Surrogate-model predictions

When a pair made of the vanadium interstitial and an Y-for-C substitution in 4H-SiC is calculated with estimated HSE, the binding energy (positive if they attract) (Y_C(+1) + vanadium_i(+2) → Y_C–vanadium_i(+3)) is 1.08 eV.